Estimated by a model fitted to DFT

| Crystal | Space group | System | Method | Remark | Result |
|---|---|---|---|---|---|
| 4H-SiC | P63mc | nearest-neighbor pair of S replacing a C atom and As replacing a Si atom | estimated HSE06 | shallow levels aren't counted | thermodynamic +2/+1 level above the valence band 1.52 eV |
| α-quartz SiO2 | - | P_Si substitutional defect adjacent to a single Be interstitial | ML-predicted HSE06 | - | binding energy with the Fermi level at the conduction band's bottom 1.2 eV |
| alpha-quartz GeO2 | P3121 | 1NN complex of Fe occupying one Ge site with Cd occupying one Ge site | ML-predicted HSE06 | - | association energy for Cd_Ge(-2) + Fe_Ge(-1) → Cd_Ge–Fe_Ge(-3) -1.33 eV |
| SnO2 | P42/mnm | Fe migration by the interstitial mechanism, rutile, charge +3 | ML-estimated HSE06 | - | energy barrier for diffusion (excluding formation) 0.5 eV |